Surrogate-model predictions for real and hypothetical materials (not first-principles results).

ML-r²SCAN gives the Si(001)–Be4B interface, with Ti segregation an interface energy of 0.99 J/m².
ML-r²SCAN predicts that the AlGaSb2(110)–Tl interface has an interface energy of 0.51 J/m².
ML-r²SCAN predicts that the GaAs(110)–Ni3Si interface has an interface energy of 1.25 J/m².
ML-r²SCAN gives Ti2Ga3 on ZnO(0001) an interface energy of -1.92 J/m².
ML-r²SCAN predicts that NiSi on AlGaAs2(110) has an interface energy of 1.32 J/m².
ML-r²SCAN predicts that RuSb on ZnTe(001) has an interface energy of 0.83 J/m².
ML-r²SCAN predicts that ScSi on In2AsP(001) has an interface energy of -0.32 J/m².
ML-r²SCAN predicts that Nb3Sn on diamond(111) has an interface energy of 3.08 J/m².
ML-r²SCAN gives the Si(111)–Rh3Se8 interface, with Bi segregation an interface energy of 0.51 J/m².
ML-r²SCAN predicts that the Si(111)–MoPt2Si3 interface has an interface energy of 0.62 J/m².
ML-r²SCAN gives the InGaAs2(001)–Sr5Si3 interface an interface energy of -1.06 J/m².
ML-r²SCAN predicts that the BP(110)–RhGe interface has an interface energy of 1.63 J/m².
ML-r²SCAN gives the AlP(001)–WIr3 interface an interface energy of 1.20 J/m².
ML-r²SCAN gives the ZnO(10-10)–YSn3 interface an interface energy of -1.62 J/m².
ML-r²SCAN gives the 6H-SiC(000-1)–MoN interface an interface energy of -2.76 J/m².
ML-r²SCAN predicts that the In2AsP(110)–Ta2B interface has an interface energy of 1.15 J/m².
ML-r²SCAN gives TaSi2 on O-terminated diamond(001) an interface energy of -1.55 J/m².
ML-r²SCAN gives the ZnS(001)–Au2Pb interface an interface energy of 0.54 J/m².
ML-r²SCAN predicts that the SiGe(110)–HfW2 interface has an interface energy of 0.39 J/m².
ML-r²SCAN predicts that TaB2 on AlAs(001) has an interface energy of 1.43 J/m².
ML-r²SCAN predicts that the ZnS(001)–TaV2 interface has an interface energy of 0.15 J/m².
ML-r²SCAN predicts that the AlP(110)–EuSi2 interface has an interface energy of 0.33 J/m².
ML-r²SCAN gives the InAs(001)–Hf5Ge3 interface an interface energy of 0.08 J/m².
ML-r²SCAN predicts that Ba on GaSb(110) has an interface energy of -2.39 J/m².
ML-r²SCAN gives the 3C-SiC(110)–ZrNi interface an interface energy of 1.58 J/m².
ML-r²SCAN predicts that the diamond(110)–TiSe interface has an interface energy of 3.74 J/m².
ML-r²SCAN gives MgPd on β-Ga2O3(-201) an interface energy of -1.34 J/m².
ML-r²SCAN predicts that ScPd on InGaP2(110) has an interface energy of -0.28 J/m².
ML-r²SCAN predicts that Rh2Ge on CdS(000-1) has an interface energy of 0.96 J/m².
ML-r²SCAN predicts that the AlGaN2(000-1)–ZrN interface has an interface energy of 0.63 J/m².
ML-r²SCAN predicts that the ZnO(000-1)–MoB interface has an interface energy of 1.21 J/m².
ML-r²SCAN gives the ZnSe(110)–Y3Au2 interface an interface energy of -1.69 J/m².